Machine-learning estimates for real and hypothetical materials (not simulated directly).

ML-r2SCAN with HSE06 band edges gives a PdCu/Ga2AsSb(110) Schottky contact (remark: this method failed a lab check) an electron Schottky barrier of 0.16 eV.
ML-r2SCAN gives VNi3 on ZnS(110) an energy per unit interface area of 1.28 J m-2.
ML-HSE06 gives V(Sb) in RuSbAs (P212121, orthorhombic) (remark: further charges may be stable) a transition level ε(0/+) measured from the VBM of 0.33 eV.
ML-r2SCAN predicts that MgB4N4 (P-3m1, trigonal) (300 K) has a lattice thermal conductivity κl in the absence of isotopic disorder of 75 W/m-K.
ML-r2SCANh gives Pb3Se2O9 (C2, monoclinic) an ε_inf of 4.08.
ML-r2SCAN+rVV10 gives Cmcm YSi(010) on Pmmn CuTe(001) (remark: this method failed a lab check) a work of separation of 1.26 J m-2.
ML-r2SCAN predicts that the (102) surface of Mn3NiSb3 (Pnma) has an E_surf of 0.75 J m-2.
ML-HSE06 gives Li on Bi's site in SmBiS3 (C2) (remark: further charges may be stable; 4f levels left out) a transition level ε(−/0) measured from the VBM of 0.33 eV.